Ni2Au8Zn (space group C2/m) by ML-DFT (r2SCAN) → free-carrier plasma frequency 5.17 eV
NO2SbZn (space group No. 63) by ML-r2SCANh → optical permittivity ε_opt 4.76
FeZrRh2 (space group Cmcm) by ML-DFT (r2SCAN) → formation energy -0.57 eV atom⁻¹
AgMgGaSe3 (space group Cm, No. 8), Ho atom occupying an Ag lattice site by ML-r2SCAN+rVV10 with HSE06 band edges (remark: further charges may be stable; 4f levels left out) → donor level (+/0) above Ev 1.19 eV
AgMg(110) on SiO2(101) (α-cristobalite structure) by ML-r2SCAN+rVV10 with HSE06 band edges → Schottky barrier Φn 2.91 eV
monolayer PtTe2 on Pt(110) by ML-r2SCAN+rVV10 with HSE06 band edges (remark: this method failed a lab check) → Schottky barrier Φn 1.02 eV
Ca3Mg3Mn2V2N8 (space group P21/m) by ML-DFT (r2SCAN) (remark: without LO-TO splitting) → maximum zone-center phonon frequency (no LO-TO splitting) 812 cm-1
CaCr16Ni7O32 (space group No. 10) by ML-r2SCAN+U → formation energy -2.08 eV atom⁻¹
Ba2Sb7Ge (space group P-4m2) by ML-DFT (PBEsol) → electron-phonon resistivity at 300 K 43.7 micro-ohm cm
Sn3TeSe8 (space group P21212) by ML-r2SCAN+rVV10 → shear modulus 14.3 GPa
BrIS (space group No. 164) by ML-HSE06+D3 → formation energy 0.10 eV atom⁻¹
MgS3Zn2 (space group No. 44), Ga_{Mg} center by ML-hybrid DFT (HSE06) (remark: further charges may be stable) → donor level (+/0) above Ev 3.47 eV
CuPd(110) on ZrSi(210) (FeB structure) by ML-r2SCAN+rVV10 (remark: this method failed a lab check) → work of separation 3.56 J m-2
B2Ir2MnNi13Sr3 (space group No. 166) by ML-DFT (r2SCAN) → free-carrier plasma frequency 2.33 eV
Al3CdSb5 (space group No. 17), V_{Sb} center by ML-DD-RSH-CAM (remark: further charges may be stable) → donor level (+/0) above Ev 0.49 eV
amorphous Si90Sc10 oxide by ML-DFT (r2SCAN) (remark: a learned potential made the glass) → E_form -2.97 eV atom⁻¹